Values estimated by a neural network for materials that may not exist

ML-r²SCAN predicts that the (101) surface of SrMg2O4 (space group I41/a) (from the bulk band edges) has an ionization energy of 4.0 eV.
ML-r²SCAN predicts that the (10-17) surface of Ba2Lu2ZnTe2O12 (space group R-3) (from the bulk band edges) has an ionization energy of 6.1 eV.